Machine-learning estimates, not calculations

Q: What does estimated r2SCAN+rVV10 give for TlBr(110) deposited on BaSnO3(100)?
A: The ideal work of separation (W_sep) is 0.64 J m-2.

Q: What does estimated r2SCAN+rVV10 give for CoSi(100) deposited on Na(110)?
A: The ideal work of separation (W_sep) is 1.45 J m-2.

Q: What does estimated r2SCAN+rVV10 give for Ta2C(01-11) deposited on TaN(10-11) (P-6m2)?
A: The ideal work of separation (W_sep) is 3.96 J m-2.

Q: What does estimated r2SCAN+rVV10 give for NdTe(100) deposited on cubic La(100)?
A: The ideal work of separation (W_sep) is 1.32 J m-2.

Q: What does estimated r2SCAN+rVV10 give for Pnma Nb2C(100) on C2/c BiVO4(110) (remark: this method failed a lab check: work of separation)?
A: The ideal work of separation (W_sep) is 2.6 J m-2.

Task: estimate the estimated r2SCAN+rVV10 result for Ni3Sn4(100) deposited on BaNb2O6(010) (remark: this method failed a lab check: work of separation).
Answer: ideal work of separation (W_sep) 1.02 J m-2

Task: estimate the estimated r2SCAN+rVV10 result for P2/c ZnWO4(110) on I41/a SrWO4(101).
Answer: ideal work of separation (W_sep) 0.66 J m-2

Task: estimate the estimated r2SCAN+rVV10 result for CuAl(001) deposited on Sc5Si3(10-10).
Answer: ideal work of separation (W_sep) 3.13 J m-2

Q: What does estimated r2SCAN+rVV10 give for WC(10-11) deposited on CrB(111)?
A: The ideal work of separation (W_sep) is 4.3 J m-2.

Task: estimate the estimated r2SCAN+rVV10 result for RuAl(111) deposited on rhombohedral Ga2O3(0001) (remark: this method failed a lab check: work of separation).
Answer: ideal work of separation (W_sep) 2.41 J m-2

Q: What does estimated r2SCAN+rVV10 give for Fm-3m NaCl(110) on R-3c InF3(01-12)?
A: The ideal work of separation (W_sep) is 0.97 J m-2.

Task: estimate the estimated r2SCAN+rVV10 result for RuB2(110) deposited on Nb(110).
Answer: ideal work of separation (W_sep) 4.99 J m-2